Using potassium hexafluorostannate? Its ML-estimated v_T is 1.90 km s⁻¹.